ML-r2SCAN+U predicts that K2Ni2MoBr4F7 [Immm] has a B/G of 2.09. ML-r2SCAN predicts that Y3B4Bi2 [C2/c] has a B/G of 1.62. ML-r2SCAN gives In2RuCoLa6 [Fm-3m] a B/G of 2.33. ML-r2SCAN predicts that RhFeBaSi2 [I-4m2] has a B/G of 1.50. ML-r2SCAN+rVV10 predicts that InCoZr [P-62m] has a B/G of 2.21. ML-r2SCAN+rVV10 gives V4B4Br5 [C2/m] a B/G of 1.57. ML-r2SCAN predicts that Fe8ZnAl3Ta4 [P63mc] has a B/G of 1.65. ML-r2SCAN predicts that Co3Si3Ni9Sn5Ge15Pd [P3m1] has a B/G of 2.28. ML-r2SCAN predicts that Y2IrPtGa4 [Amm2] has a B/G of 2.32. ML-r2SCAN predicts that GeNb3N4 [R-3m] has a B/G of 2.77. ML-r2SCAN predicts that P3Al [P4/m] has a B/G of 1.81. ML-r2SCAN gives RuAl2Sc [Cmcm] a B/G of 2.48. ML-r2SCAN+rVV10 predicts that C14H17N5 [Pnma] has a B/G of 2.38. ML-r2SCAN+rVV10 predicts that Au2SrGeSe3Te [P1] has a B/G of 3.49. ML-r2SCAN predicts that Mg2VB5 [Cmcm] has a B/G of 1.200. ML-r2SCAN predicts that Tl6Ge2O7 [C2] has a B/G of 2.00. ML-r2SCAN predicts that CdCaSe2 [P2/m] has a B/G of 2.12. ML-r2SCAN predicts that In2Pd5Ba [Immm] has a B/G of 2.74. ML-r2SCAN predicts that NbRh2Zn2P [P4mm] has a B/G of 2.70. ML-r2SCAN predicts that Co2La7S2 [Imm2] has a B/G of 2.44. ML-r2SCAN predicts that AlMg2Sc [Pmmm] has a B/G of 1.60. ML-r2SCAN+rVV10 gives MgCdO2 [R-3m] a B/G of 1.98. ML-r2SCAN gives GaCo2Mg2 [Immm] a B/G of 2.02. ML-r2SCAN gives PdLaGe [Pnma] a B/G of 2.62.